| Formula | Symmetry | Functional | Conduction-band effective mass [m0] |
|---|---|---|---|
| Ca3Mn2O7 | No. 63 | ML-r2SCAN+U | 0.6 |
| AcLaTh4Nb2O16 | No. 1 | ML-r2SCAN | 8 |
| YAgSnTe3 | No. 63 | ML-r2SCAN+rVV10 | 0.4 |
| SrPd(CO3)2 | P-6m2 | ML-r2SCAN | 6 |
| CaB2C6 | No. 38 | ML-r2SCAN, without spin-orbit coupling, over all directions | 0.3 |
| Cs2Cr2O8 | P21/c | ML-r2SCAN | 21 |
| Np3Ag7BiPb3Cl28 | No. 10 | ML-r2SCAN+rVV10 | 26 |
| K3TaPoSe3 | No. 160 | ML-r2SCAN+rVV10 | 1.4 |
| Ba3GaTiN4 | No. 2 | ML-r2SCAN | 1.3 |
| BaNaAsO4 | I-4 | ML-r2SCAN+rVV10 | 0.5 |
| CsKLiH3 | No. 29 | ML-r2SCAN | 0.8 |
| KRbLaYS4 | No. 5 | ML-r2SCAN+rVV10 | 0.7 |
| Ba2CuSO6 | No. 2 | ML-r2SCAN | 14 |
| strontium scandate | No. 63 | ML-r2SCAN+rVV10 | 0.8 |
| Rb7Cu3O8 | No. 2 | ML-r2SCAN | 10 |
| TaTeSO6 | No. 15 | ML-HSE06 with spin-orbit coupling where it matters, over all directions | 1.3 |